Predictions of a model fitted to DFT for possibly hypothetical materials

[ML-r2SCAN] LaZn on AlGaN2(0001): interface energy = 0.20 J/m²
[ML-r²SCAN with hybrid band edges] amorphous Hf0.9Lu0.1O1.95 on monolayer MoSe2 (remark: a learned potential made the glass; this method failed a lab check): electron barrier = 2.01 eV
[ML-r2SCAN] Ni3Pt13 (P4/mmm): plasma frequency = 5.83 eV
[ML-HSE06] FrNdF4 (Pnma): electronic permittivity = 2.44
[ML-r²SCAN+rVV10] Si₁₇.₇Ge₉B₈O₆₅.₃ glass (remark: a learned potential made the glass): density = 2.55 g/cm³
[ML-r2SCAN] LuScN2 (R-3m): predicted band gap = 0.31 eV
[ML-r²SCAN+rVV10] monoclinic Ta₂PtPbN₂O₁₃ (Cc) (remark: without LO-TO splitting): top optical phonon = 1326 cm-1
[ML-r²SCAN+U+rVV10] K2Sr2(Tl2O4)(SO3)2·2H2O (C2/c): hole mass = 3.02 m_e
[ML-r²SCAN+rVV10] tetragonal Sr₃TiNi₉Te₁₃ (I4/mcm): predicted band gap = 0.00 eV
[ML-r²SCAN+rVV10 with HSE06 band edges] Cm InGa3N4(010) [wurtzite (11-20)] on I4/mmm K2HgO2(001): valence offset (film less substrate) = 1.69 eV
[an ML model of a dielectric-dependent hybrid+SOC] junction between β-Al₀.₂₅In₀.₂₅Ga₁.₅O₃ and β-Ga₀.₇₅Al₁.₂₅O₃ grown on β-Al₁.₂₅Ga₀.₇₅O₃(001) (remark: this method failed a lab check): electron barrier from the first layer into the second = 1.29 eV
[ML-r2SCAN] Si₂₈.₂Sr₄.₂Al₂.₈O₆₄.₈ glass (remark: a learned potential made the glass): formation energy = -2.99 eV/atom
[ML-r²SCAN+rVV10] rhombohedral CaNi₅SnSb₂ (R3m): energy of formation = -0.30 eV/atom
[ML-r²SCAN with HSE06 band edges] wurtzite-stannite Cu₂HgSiS₄, vanadium incorporated on the Cu sublattice (remark: further charges may be stable): transition level above valence band (+1/0) = 1.55 eV
[ML-r²SCAN with HSE06 band edges] orthorhombic Rb₂PtTe₂ (Immm), Te vacancy (remark: further charges may be stable): transition level above valence band (0/-1) = 1.46 eV
[ML-r2SCAN] monoclinic ordered Sr₁.₅Ca₀.₅UN₃ (C2/m): hole mass = 15.6 m_e